Predictions of a model fitted to DFT for real and hypothetical materials

ZrPtO$_4$ (I4$_1$md, tetragonal), (100)-oriented surface / ML-r²SCAN / E$_{vac}$ − E$_{VBM}$ 6.6 eV
Fd-3m Bi2Ir2O7(100) on P4/nmm SnO(001) / ML-r2SCAN+rVV10 with HSE06 band edges (remark: this method failed a lab check) / electron Schottky barrier -0.2 eV
Cd$_{0.75}$Zn$_{0.25}$Se/In$_{0.875}$Al$_{0.125}$As$_{0.5625}$P$_{0.4375}$, (001) orientation, at the in-plane lattice constant of InP / ML-HSE06 + SOC (remark: this method failed a lab check) / conduction band lineup (second layer measured from the first layer) 0.1 eV
non-crystalline Hf$_{0.68}$Zr$_{0.21}$Si$_{0.11}$O$_2$ / ML-r2SCAN with HSE06's shift (remark: a learned potential made the glass; this method failed a lab check) / predicted Tauc optical gap 5.4 eV
ZnAg$_2$SiS$_4$ (I-4, tetragonal) / ML-r2SCANh / ε$_{inf}$ 5.5
Pb$_2$Cu$_{45}$La$_6$Ca$_6$Sr$_2$ (R3, rhombohedral) / ML-r²SCAN / formation energy -0.1 eV per atom
Sn$_4$Be$_5$Tl$_4$Li$_5$NaSiS$_{20}$ (I-4, tetragonal), (100)-oriented surface / ML-r²SCAN / E$_{surf}$ 0.4 J/m²
LaC$_2$–Ga$_2$AsSb(110) interface / ML-r²SCAN / specific interface energy γ$_i$ -0.3 J/m²